compound, space group, theory, result
Na3LiBr4, Pm-3m, ML-r2SCAN+rVV10 shifted to the HSE06 gap, direct absorption coefficient at 589 nm 0.0 per μm
ScTiSn, P4/nmm, ML-r²SCAN, Young's modulus (Y) 106 GPa